Properties predicted by machine learning for known or invented materials.

At the ML-DFT (r2SCAN) level, Nb15Tl4Pd2Ru9 (P21212, orthorhombic) shows a shear modulus G of 58 GPa.

According to ML-r2SCAN+rVV10, the (11-22) facet of W3N2Se4 (P-6m2, hexagonal) has a surface energy of 1.5 J m-2.

At the ML-DFT (r2SCAN) level, the (001) surface of Hf4ON3 (Fmm2) shows a surface energy of 1.7 J m-2.

At the ML-r2SCAN+rVV10 level, Al17.1Nb16.4O66.6 glass (remark: a learned potential made the glass) shows a formation energy of -3.0 eV atom⁻¹.

According to ML-DFT (r2SCAN), Na2Ca6Al3TlSe12 (P-1, triclinic) has a hole mass of 1.9 m0.

According to ML-DFT (r2SCAN), Ba2Na2Gd2Al2W5O24 (R-3m) has a hole mass of 3.2 m0.

According to ML-r2SCAN+rVV10 with HSE06 band edges, sulvanite-type Cu3TaTe4(100) on top of tetragonal AlGaAs2(100) [zincblende (110)], lattice match 2 has a valence band lineup (Cu3TaTe4 measured from AlGaAs2) of 0.3 eV.

According to ML-r2SCAN+rVV10 with HSE06 band edges, P2/c MgWO4(110) on Fm-3m BaF2(111) has a valence band lineup (MgWO4 measured from BaF2) of 1.6 eV.

According to ML-DFT (r2SCAN), the (0001) facet of Sm2Co3Zn (R-3m, rhombohedral) has a workfunction of 2.7 eV.

At the ML-DFT (r2SCAN) level, K2Te (P4122, tetragonal) (temperature: 300) shows a directionally averaged lattice thermal conductivity κ_l at room temperature for a monoisotopic composition (Peierls–Boltzmann equation, r2SCAN) of 1.3 W/m-K.

According to ML-r2SCAN+rVV10, Ba4ONa6 (P63mc, hexagonal) has a ΔH_f of -0.5 eV atom⁻¹.

According to ML-r2SCAN+rVV10, BaSnGePN5 (P212121) has a shear modulus G of 71 GPa.

According to ML-r2SCAN+rVV10, amorphous Ge40Se49Te11 (remark: a learned potential made the glass) has a formation energy of -0.1 eV atom⁻¹.

According to ML-hybrid DFT (HSE06), the (210) facet of ordered Ga0.25Al0.75As (P-43m, cubic) (from the bulk band edges) has a VBM depth below vacuum of 5.5 eV.

According to ML-DFT (r2SCAN), Y3Zr3W3N13 (I-43d, cubic) has a ΔH_f of -1.3 eV atom⁻¹.

At the ML-r2SCAN on a learned potential's paths level, interstitial C diffusion in Y3C2 (R-3m, rhombohedral) (path: the easiest) shows a diffusion barrier of 0.9 eV.